Estimates, from a fitted model

Importantly, the ML-estimated Youngs modulus of Ga2Fe is 164 GPa. Importantly, the ML-estimated thermal conductivity k of Hf6Si2Ir is 13.4 W/mK. Importantly, the ML-estimated volume per atom of HgPdYb4 intermetallic is 28.0 Å³/atom. Importantly, the ML-estimated volume per atom of holmium ruthenium sulfide (Ho2Ru2S7) is 18.97 Å³/atom. Importantly, the ML-estimated band gap of F (Cmce) is 6.24 eV. Importantly, the ML-estimated heat of formation of MoH8O8 is -1.4 eV/atom. Importantly, the ML-estimated band gap of silver beryllium selenide (Ag2Be3Se4) is 2.72 eV. Importantly, the ML-estimated cell parameter c of Ba4TeAs2 (I4/mmm) is 17.96 Å. Importantly, the ML-estimated band gap of CsPO2 (Pbca) is 4.83 eV. Importantly, the ML-estimated conductivity effective mass of electrons of AlF0.2H2.8 is 0.394 m₀. Importantly, the ML-estimated static dielectric constant of holmium cadmium oxide (Ho2CdO4) is 16.1. Importantly, the ML-estimated band gap of PdSeO5 is 1.82 eV.